According to ML-r²SCAN, Ag2MnTi5MgSe12 in P-3m1 has a volume dependence of the magnetic moment, ∂ln m/∂ln V of 0.3.

At the ML-r2SCAN+rVV10 level, Zn3Ba2As3P4 in Amm2 shows a density of states at the Fermi level of 0.19 per eV per atom.

According to ML-r²SCAN, Hf6C3O2Br in C2/m has an ε2^inter(0.5 eV) of 46.

According to ML-HSE, C2H2O4Pb in P212121 has a predicted minimum direct band gap with spin-orbit coupling of 4.9 eV.

According to ML-r2SCAN+U and HSE06, Ta2Mn2LaSr3O12 in P1 has a largest effective transverse piezoelectric coefficient of a clamped film of 0.7 C/m².

At the ML-r2SCAN+rVV10 level, Zn3SbClBr2 in Pm shows a bandgap calculated with spin–orbit coupling (SOC) of 1.1 eV.

At the ML-r²SCAN level, In14CoPd4Rh3 in Fmm2 shows a ratio of bulk modulus to shear modulus of 2.8.

At the ML-r2SCAN shifted to the HSE06 gap level, Mg7Sr6F26 in Immm shows an optical absorption coefficient for vertical transitions at a wavelength of 589 nm of 0 per μm.